Crystal	Symmetry	Theory	Predicted energy band gap [eV]
PbMn2HfO8	Cmmm	ML-HSE06	2.0